Machine-learning estimates, not calculations

Formula & Symmetry & System & Theory & Result \\
\hline
Si-I & - & complex formed by the Na interstitial and the vanadium interstitial & surrogate HSE06 & binding energy (positive if they attract) (Na_i(+1) + vanadium_i(+1) → Na_i–vanadium_i(+2)) -0.06 eV \\
baddeleyite-type HfO2 & - & Ti at a Hf site beside Te at an O site & ML-HSE06 & complex binding energy, Te_O(+2) + Ti_Hf(0) → Te_O–Ti_Hf(+2) 1.2 eV \\
4H-SiC & P63mc & nearest-neighbor pair of Co at a C site and Al in place of one Si atom & estimated HSE06 & binding energy (positive if they attract) (Al_Si(-1) + Co_C(+1) → Al_Si–Co_C(0)) 0.95 eV \\
sapphire (aluminum(III) oxide) & - & magnesium substitutional on aluminum neighboring interstitial vanadium & ML-estimated DFT-HSE06 & association energy (energy released on pairing) for neutral pair from neutral constituents 6.3 eV \\
β-Si3N4 & - & Ge on the Si site paired with substitutional Sc on the Si sublattice & ML-HSE06 & binding energy (positive if they attract) (Fermi level at the conduction band's bottom) -0.68 eV \\
quartz (SiO2) & P3221 & first-neighbour pair formed by F substituting for O and Ag substituting for Si & surrogate HSE06 & binding energy of the complex formed via Ag_Si(-1) + F_O(+1) → Ag_Si–F_O(0) 3.14 eV \\
wurtzite AlN & P63mc & K on the Al sublattice adjacent to the Mg-on-Al substitution & ML-estimated HSE06 & charge-conserving binding energy for K_Al(+1) + Mg_Al(-1) → K_Al–Mg_Al(0) 0.82 eV \\
tetragonal SrTiO3 & - & nearest-neighbor pair of zinc replacing a titanium atom and fluorine on the oxygen site & ML-estimated HSE06 & binding energy at E_F = the conduction band's bottom 0.22 eV \\
Hf0.5Zr0.5O2 in hafnia's polar orthorhombic form, with Hf and Zr in alternate (001) planes & - & nearest-neighbour pair of W occupying one Hf site and Be occupying one Hf site & surrogate HSE06 & complex binding energy with E_F at the host's own trapped hole's level 0.29 eV \\
bixbyite In2O3 & Ia-3 & antimony atom occupying an indium site beside germanium in place of one indium atom & ML-predicted HSE06 & binding energy (positive if they attract) (between neutral defects) -0.58 eV \\
orthorhombic Si2N2O & - & I substituting for O directly beside Mg substituting for Si & estimated HSE06 & binding energy of the pair in charge state -3 -0.21 eV \\
wurtzite GaN & - & Sc_Ga-Si_N complex & ML-estimated HSE06 & binding energy (positive if they attract) (Fermi level at mid-gap) -0.15 eV \\
zircon, ZrSiO4 & - & nearest-neighbor pair of a vacant Si site and substitutional Sr on the Si sublattice & ML-HSE06 & complex binding energy, Sr_Si(-1) + v_Si(0) → Sr_Si–v_Si(-1) 2.39 eV \\
tetragonal GeO2 & - & Cl interstitial directly beside the C-on-O substitution & ML-predicted HSE06 & binding energy (positive if they attract) (C_O(+4) + Cl_i(+1) → C_O–Cl_i(+5)) 0.47 eV \\
germanium & - & Ga replacing a Ge atom beside F replacing a Ge atom & estimated HSE06 & complex binding energy for total charge +2 1.47 eV \\
c-BN & - & single Ag atom replacing B as a nearest neighbour of Na substituting for B & ML-HSE06 & binding energy (positive if they attract) (Ag_B(-1) + Na_B(-1) → Ag_B–Na_B(-2)) 0.99 eV \\
anatase TiO2 & - & nearest-neighbour configuration of a single P atom replacing O and the F-on-O substitution & ML-estimated HSE06 & binding energy for all-neutral constituents 1.53 eV \\
zinc-blende ZnTe & - & Hf on the Zn sublattice directly beside a single Sn atom replacing Zn & surrogate HSE06 & binding energy (positive if they attract) (between neutral defects) 0.26 eV \\
ZnGaInO$_{4}$ & P2/m, No. 10 & defect pair of a Hf-for-Zn substitution and vanadium in an interstitial position, an ordered alloy & ML-estimated hybrid DFT (HSE06) & association energy (E$_{F}$ at the VBM, energy released on pairing) -1.53 eV \\
MgO & Fm-3m & substitutional B on the Mg site and a single Cr interstitial side by side & surrogate HSE06 & neutral complex dissociation energy 2.47 eV \\
zinc-blende GaAs & - & nearest-neighbor pair of substitutional Mg on the Ga sublattice and substitutional Fe on the Ga sublattice & ML-estimated HSE06 & reaction energy gain for Fe_Ga(0) + Mg_Ga(-1) → Fe_Ga–Mg_Ga(-1) 0.05 eV \\
bixbyite Sc2O3 & - & vacancy left by a missing Sc atom in the first coordination shell of one Al atom in place of a host Sc atom & ML-predicted HSE06 & binding energy for Al_Sc(0) + v_Sc(0) → Al_Sc–v_Sc(0) 0.61 eV \\
monoclinic ZrO2 & - & Co_i-F_i pair & ML-predicted HSE06 & complex binding energy, Co_i(-1) + F_i(-1) → Co_i–F_i(-2) 0.21 eV \\
bulk 2H-MoS2 & - & vacancy left by a missing S atom in the first coordination shell of Be at a site normally held by Mo & ML-estimated HSE06 & binding energy in the neutral charge state 1.69 eV \\
β-Ga2O3 & - & complex of a single Mg atom replacing Ga and Ba substituting for Ga at nearest-neighbour separation & ML-estimated HSE06 & energy released by the reaction Ba_Ga(+1) + Mg_Ga(-1) → Ba_Ga–Mg_Ga(0) 0.81 eV \\
In0.5Ga0.5As, with In and Ga in alternate (001) planes (the real alloy is mostly random) & - & K on Ga's site next to Sn on Ga's site & ML-estimated HSE06 & reaction energy gain for K_Ga(-2) + Sn_Ga(+1) → K_Ga–Sn_Ga(-1) 0.43 eV \\
zinc-blende InP & - & Cu substituting for In in the first coordination shell of C on the P sublattice & ML-HSE06 & charge-conserving binding energy for C_P(-1) + Cu_In(0) + h⁺ → C_P–Cu_In(0) 0.35 eV \\
diamond & - & nearest-neighbour configuration of an interstitial Cr atom and O occupying one C site & ML-HSE06 & complex binding energy with E_F at mid-gap 4.09 eV \\
SiGe, ordered as zinc blende (the real alloy is random) & - & Fe_Ge-V_Si pair & ML-HSE06 & association energy for Fe_Ge(0) + v_Si(-2) → Fe_Ge–v_Si(-2) 1.4 eV \\
bulk 2H-WS2 & - & 1NN complex of Se at a site normally held by S with substitutional Ba on the W site & estimated HSE06 & binding energy in the neutral charge state 0.21 eV \\
zinc-blende GaP & - & first-neighbour pair formed by Y occupying one Ga site and O occupying one P site & estimated HSE06 & binding energy with pair and constituents neutral 1.03 eV \\